# Predictions of a model fitted to DFT for known or invented materials

| Formula | Symmetry | System | Method | Remark | Result |
|---|---|---|---|---|---|
| Ba2ZrO4(001) [I4/mmm]/ZrSiO4(110) [I41/amd] interface | - | - | ML-r²SCAN+rVV10 with HSE06 band edges | - | valence-band offset (Ba2ZrO4 minus ZrSiO4) 2.19 eV |
| CoAl(110)/ZrO2(001) (tetragonal zirconia structure) | - | - | ML-r²SCAN+rVV10 with HSE06 band edges | - | electron Schottky barrier 1.29 eV |
| Pt(110) [Fm-3m] on InSb(100) [F-43m] | - | - | ML-r²SCAN+rVV10 with HSE06 band edges | this method failed a lab check | electron Schottky barrier 0.00 eV |
| Ta2Nb3Tc8C11 | Immm | - | ML-r2SCAN | - | electrical resistivity at 300 K 66 micro-ohm cm |
| BaMgTe2 | I-42d | - | ML-HSE06 | - | estimated E_gap 2.42 eV |
| Nb3AlW3C3 | Cmcm | - | ML-r2SCAN | without LO-TO splitting | highest-frequency Γ mode without LO–TO splitting 693 cm⁻¹ |
| SrCu3In3 | Pmmn | - | ML-r2SCAN | - | heat of formation -0.24 eV per atom |
| DyCu2Ge2 | I4/mmm | - | ML-PBEsol | - | electrical resistivity at 300 K 12.4 micro-ohm cm |
| YMnAgGe2 | I-4m2 | (103)-oriented surface | ML-RPBE | - | RPBE ΔE_ads(*O) -0.74 eV |
| film of Hf2Si on Ge(110) | - | - | ML-r²SCAN with HSE06 band edges | this method failed a lab check | electron Schottky barrier 0.49 eV |
| K2ZnCl4 | P21/m | - | ML-r²SCAN+rVV10 | - | average electron effective mass 0.48 mₑ |
| C4H10ClF2N | C2 | - | ML-HSE06 | - | estimated E_gap 7.20 eV |